formula	symmetry	method	hole effective mass [m0]
hexagonal AgGeTaO5	#176	ML-r²SCAN	6.8
Rb3La2InTe6	C2/m	ML-r2SCAN+rVV10	1.09